Surrogate-model predictions

Within surrogate r²SCAN+rVV10, P-31m CaSb2O6(10-11) on I41/a SrMoO4(101) is found to have a separation work of 1.34 J m⁻².
Within surrogate r²SCAN+rVV10, bcc Nb(100) deposited on B2 VTc(110) is found to have a separation work of 4.54 J m⁻².